Machine-learning estimates, not calculations

At the surrogate DFT-HSE06 level, a C_O-Nb_Hf pair in polar orthorhombic HfO2 [Pca21] shows an Eb for (C_O–Nb_Hf)^{+7} formed from C_O^{+6} + Nb_Hf^{+1} (energy cost of separating the pair) of -1.06 eV.
According to estimated DFT-HSE06, a Be_C-Ge_Si pair in 4H-SiC [P63mc] has an Eb for EF at the CBM (energy cost of separating the pair) of 0.12 eV.
At the ML-estimated DFT-HSE06 level, O on Ga's site next to interstitial Li in beta-Ga2O3 [C2/m] shows an Eb for (O_Ga–Li_i)^{+2} formed from O_Ga^{+1} + Li_i^{+1} (energy cost of separating the pair) of 0.52 eV.
According to ML-estimated DFT-HSE06, a Sr_Hf-Ti_Hf pair in HfZrO4 [Pc] (an ordered alloy) has an Eb for (Sr_Hf–Ti_Hf)^{+1} formed from Sr_Hf^{+1} + Ti_Hf^{0} (energy cost of separating the pair) of 0.64 eV.
According to ML-DFT-HSE06, Si on Al's site next to Te on O's site in alpha-Al2O3 [R-3c] has an Eb for (Si_Al–Te_O)^{+5} formed from Si_Al^{+1} + Te_O^{+4} (energy cost of separating the pair) of -1.04 eV.
At the surrogate DFT-HSE06 level, Be on Ga's site next to Ge on Ga's site in InGaZnO4 [P2/m] (an ordered alloy) shows an Eb for (Be_Ga–Ge_Ga)^{0} formed from Be_Ga^{-1} + Ge_Ga^{+1} (energy cost of separating the pair) of 0.44 eV.